* stannite Cu2ZnSnS4, Au replacing Cu, in the growth regime where the defect forms most readily: ML-r2SCAN with HSE06 band edges (remark: further charges may be stable) formation energy with Fermi level in mid gap 0.55 eV
* orthorhombic Ba10Mg5P9I3 in Pmma: ML-HSE06 estimated band gap 1.49 eV